Surrogate-model predictions

ML-estimated hybrid DFT (HSE06) gives a carbon–copper defect pair (C_i–Cu_i) in alpha-quartz GeO2 (remark: shallow levels aren't counted) a (0/+) donor level above the valence band of 4.02 eV.
surrogate hybrid DFT (HSE06) gives a carbon–copper defect pair (C_O–Cu_Ga) in beta-Ga2O3 (remark: shallow levels aren't counted) a (3+/4+) transition level above the valence band of 1.83 eV.
ML-predicted hybrid DFT (HSE06) gives a zirconium–fluorine defect pair (Zr_In–F_i) in GaInO4Zn (P2/m, #10) (long-range-ordered alloy) (remark: shallow levels aren't counted) a (0/+) donor level above the valence band of 0.64 eV.
surrogate hybrid DFT (HSE06) gives Ta on Si's site next to a vacancy of Hf in HfSiO4 (I41/amd) (remark: shallow levels aren't counted) a (5-/4-) transition level above the valence band of 7.03 eV.
estimated hybrid DFT (HSE06) predicts that an aluminum–calcium defect pair (Al_Mo–Ca_Mo) in 2H-MoS2 (P6_3/mmc, #194) (remark: shallow levels aren't counted) has a (3-/2-) triple acceptor level above the valence band of 1.12 eV.
ML-estimated hybrid DFT (HSE06) predicts that F on C's site next to Te on C's site in 4H-SiC (P63mc) (remark: shallow levels aren't counted) has a (2+/3+) triple donor level above the valence band of 1.85 eV.
estimated hybrid DFT (HSE06) gives a lithium–niobium defect pair (Li_Hf–Nb_Hf) in m-HfO2 (remark: shallow levels aren't counted) a (0/+) donor level above the valence band of 0.92 eV.
ML-estimated hybrid DFT (HSE06) gives a germanium–lithium defect pair (Ge_Mg–Li_Mg) in rocksalt MgO (remark: shallow levels aren't counted) a (-/+) transition level above the valence band of 4.67 eV.
ML-hybrid DFT (HSE06) gives a calcium–fluorine defect pair (Ca_Al–F_i) in α-Al2O3 (remark: shallow levels aren't counted) a (-/0) acceptor level above the valence band of 1.49 eV.
ML-hybrid DFT (HSE06) gives a germanium–sodium defect pair (Ge_Zr–Na_Hf) in ordered Hf0.5Zr0.5O2 (Pc, #7) (long-range-ordered alloy) (remark: shallow levels aren't counted) a (0/+) donor level above the valence band of 0.8 eV.
ML-estimated hybrid DFT (HSE06) gives a tungsten–lithium defect pair (W_Zr–Li_i) in monoclinic O2Zr (P2_1/c, #14) (remark: shallow levels aren't counted) a (+/2+) double donor level above the valence band of 3.32 eV.
ML-estimated hybrid DFT (HSE06) predicts that a cadmium–sulfur defect pair (Cd_In–S_O) in bixbyite In2O3 (remark: shallow levels aren't counted) has a (3+/5+) transition level above the valence band of 1.11 eV.
ML-estimated hybrid DFT (HSE06) predicts that a carbon–tantalum defect pair (C_N–Ta_B) in cubic BN (remark: shallow levels aren't counted) has a (-/0) acceptor level above the valence band of 5.05 eV.
ML-estimated hybrid DFT (HSE06) predicts that a carbon–zinc defect pair (C_La–Zn_La) in hexagonal La2O3 (P-3m1, #164) (remark: shallow levels aren't counted) has a (4+/5+) transition level above the valence band of 0.03 eV.
surrogate hybrid DFT (HSE06) predicts that a niobium–lithium defect pair (Nb_Zn–Li_i) in zincite (OZn) (remark: shallow levels aren't counted) has a (2+/3+) triple donor level above the valence band of 1.54 eV.
ML-hybrid DFT (HSE06) predicts that a sulfur–sodium defect pair (S_C–Na_i) in cubic diamond (C) (remark: shallow levels aren't counted) has a (+/2+) double donor level above the valence band of 2.12 eV.
ML-predicted hybrid DFT (HSE06) gives a niobium–hydrogen defect pair (Nb_Ca–H_i) in CaF2 (Fm-3m, #225) (remark: shallow levels aren't counted) a (2-/-) double acceptor level above the valence band of 9.17 eV.
ML-estimated hybrid DFT (HSE06) predicts that a tin–carbon defect pair (Sn_Zn–C_i) in zincblende TeZn (remark: shallow levels aren't counted) has a (0/+) donor level above the valence band of 0.64 eV.
ML-estimated hybrid DFT (HSE06) predicts that a hydrogen–manganese defect pair (H_i–Mn_i) in wurtzite GaN (remark: shallow levels aren't counted) has a (-/0) acceptor level above the valence band of 3.09 eV.
ML-predicted hybrid DFT (HSE06) predicts that Pd on Si's site next to interstitial Mn in diamond cubic Si (Fd-3m) (remark: shallow levels aren't counted) has a (-/0) acceptor level above the valence band of 0.99 eV.
ML-hybrid DFT (HSE06) predicts that a strontium–nitrogen defect pair (Sr_Sc–N_i) in C-type O3Sc2 (remark: shallow levels aren't counted) has a (4-/3-) transition level above the valence band of 4.72 eV.
ML-hybrid DFT (HSE06) gives an arsenic–fluorine defect pair (As_O–F_i) in tetragonal OSn (remark: shallow levels aren't counted) a (2-/-) double acceptor level above the valence band of 0.51 eV.